According to ML-r2SCAN+rVV10, the Ta2C (0001)/Pb (111) interface (remark: this method failed a lab check) has a work of separation (WoS) of 2.64 J m-2.
According to ML-r2SCAN, a (10-17) slab of YInO3 (yttrium indium oxide) in R-3 has a surface formation energy of 1.28 J m-2.
At the ML-HSE06 + SOC level, the junction between InxAl1−xN (x = 0.1875) and Mg0.125Cd0.125Zn0.75O on ZnO(0001) (remark: this method failed a lab check) shows a conduction band offset of Mg0.125Cd0.125Zn0.75O with respect to In0.1875Al0.8125N of -0.86 eV.
According to ML-r2SCAN, the rhodium–scandium anti-site defect pair in Sc3Rh5B2 in P4/mbm (charge: 0) has a formation energy of a pair of neighbouring anti-site defects of 3.32 eV.
At the ML-r2SCAN+rVV10 level, melt-quenched amorphous Al13.1Si9.9B8.7Sr7.9O60.4 (remark: a learned potential made the glass) shows a density ρ of 2.93 g/cm3.
According to ML-PBEsol, Hf5CuGe3 in R-3m has an E_form of -0.60 eV per atom.
According to ML-r2SCAN, MgHfAl6 in P4/mmm has a plasma frequency ωp of 5.51 eV.
At the ML-r2SCAN+rVV10 with HSE06 band edges level, the rhombohedral Fe2O3 (0001)/rhombohedral RbHoS2 (10-14) heterojunction (remark: 4f levels left out) shows a valence band offset of Fe2O3 with respect to RbHoS2 of -1.05 eV.
According to ML-HSE06, amorphous Si38Mg30Y20Al12 oxide (remark: a learned potential made the glass) has a predicted band gap including tail states of 5.49 eV.
At the ML-r2SCAN level, Cs2LiSrBr5 in Cmc21 shows a compression modulus of 13.4 GPa.
According to ML-r2SCAN+rVV10, V(Al)× in Al3Si4Sb3 in P1 (aluminum-rich environment) has a formation enthalpy of 2.60 eV.
According to ML-DD-r2SCANH, Ba4SrSi10Sn2N18 in Cc has a predicted VBM–CBM gap of 3.72 eV.
According to ML-r2SCAN, La16Al3Ga3Fe2 in Pmmm has an E_form of -0.23 eV per atom.
At the ML-r2SCAN+rVV10 level, a stack of two SeI2 monolayers (remark: this method failed a lab check) shows an interlayer separation energy of 0.226 J m-2.
At the ML-r2SCAN level, Ba3Nb6V2P4O33 in Amm2 shows a mh of 8.0 m_0.
According to ML-r2SCAN+rVV10, cubic K2PdCl6 (110) deposited on fcc Cu (111), fit 3 (remark: this method failed a lab check) has a work of interfacial separation of 1.25 J m-2.
According to ML-r2SCAN+rVV10, NbSbO5 in C2/c has an E_form of -2.23 eV per atom.
According to ML-r2SCAN with HSE06 band edges, V(Ba) in Ba3Ho2O6 in I4/mmm (in the growth regime where the defect forms most readily) (remark: further charges may be stable) has a defect formation energy at mid-gap of 0.36 eV.
According to ML-r2SCAN, V(Hf)× in Hf5Os4Ag in P4/mmm (hafnium-rich environment) has a formation enthalpy of 3.18 eV.
According to ML-r2SCAN with HSE06 band edges, H(i) in PrScSiO5 in C2/c (in the growth regime where the defect forms most readily) (remark: further charges may be stable) has a defect formation energy at mid-gap of 1.05 eV.
According to ML-r2SCAN, a-SiO2/a-HfO2 (oxide layer: 75% La + 25% Ag) (remark: a learned potential made the glass; this method failed a lab check; the HfO2 is largely crystalline) has a ΔVT of -0.815 V.
According to ML-HSE06, YPSe3 in Pnma has a predicted VBM–CBM gap of 1.11 eV.
According to ML-r2SCAN, SrMg2Ti2O7 (112) in Imm2 (from the bulk band edges) has a VBM depth below vacuum of 6.03 eV.
According to ML-r2SCAN, Bi2WO6 in P2/c has an εs of 52.9.
According to ML-HSE06, Sr on Ag's site in Ag3NSeO3 in R3c (remark: further charges may be stable) has a charge-state transition level (+/0) referenced to the VBM of 1.79 eV.
At the ML-r2SCAN level, RhBiO3 in R3c shows an εs of 36.0.
At the ML-r2SCAN level, Ni30CdZnO32 in P4/mmm (temp. 300 K) shows an isotopically pure lattice thermal conductivity of 25.7 W/m·K.
At the ML-r2SCAN level, a-SiO2/a-HfO2 (oxide layer: 75% Ge + 25% Sn) (remark: a learned potential made the glass; this method failed a lab check; the HfO2 is largely crystalline) shows a ΔVT of -0.081 V.
According to ML-r2SCAN, La4Pt3Sn8 in Pmm2 has a plasma frequency ωp of 3.22 eV.
According to ML-r2SCAN+rVV10, the LaGaO3 (120)/Mo (110) interface (remark: this method failed a lab check) has a work of separation (WoS) of 2.10 J m-2.
According to ML-r2SCAN, Ba3Al9CrFe3Si7 in I4mm has a plasma frequency ωp of 2.00 eV.
According to ML-r2SCAN+rVV10, amorphous Sb60S9Te21As10 (remark: a learned potential made the glass) has a Young's modulus of 26.8 GPa.